According to ML-r²SCAN, Y2Ni3RhSn4 in P-4m2 has a density of states at the Fermi level of 0.53 per eV per atom.